Machine-learning estimates, not calculations

{"compound": "I41/amd Sn(110) on Cmcm Pd3Te2(110)", "method": "ML-estimated r2SCAN+rVV10", "separation work [J m⁻²]": 1.82}
{"compound": "Xe (100) [Fm-3m]/ZnIn2Te4 (100) [I-4]", "method": "ML-estimated r2SCAN+rVV10", "separation work [J m⁻²]": 0.16}
{"compound": "I4/mcm Zr2Si(101) on P63/mmc Mg(10-10)", "method": "ML-estimated r2SCAN+rVV10", "separation work [J m⁻²]": 1.95}
{"compound": "Nb3B2 (100) [P4/mbm]/InGaSb2 (001) [P-4m2] [zincblende (100)]", "method": "ML-estimated r2SCAN+rVV10", "remark": "this method failed a lab check: work of separation", "separation work [J m⁻²]": 2.7}
{"compound": "Fm-3m Ag(111) on Fm-3m LiCl(100)", "method": "ML-estimated r2SCAN+rVV10", "remark": "this method failed a lab check: work of separation", "separation work [J m⁻²]": 0.38}
{"compound": "PtSb (10-10) [P63/mmc]/AlInP2 (001) [P-4m2] [zincblende (100)]", "method": "ML-estimated r2SCAN+rVV10", "remark": "this method failed a lab check: work of separation", "separation work [J m⁻²]": 1.27}
{"compound": "ThTe (110) [Pm-3m]/SrN2O6 (110) [Pa-3]", "method": "ML-estimated r2SCAN+rVV10", "remark": "this method failed a lab check: work of separation", "separation work [J m⁻²]": 2.35}
{"compound": "GdAlO3 (001) [Pnma]/Lu2WO6 (001) [P2/c]", "method": "ML-estimated r2SCAN+rVV10", "separation work [J m⁻²]": 2.66}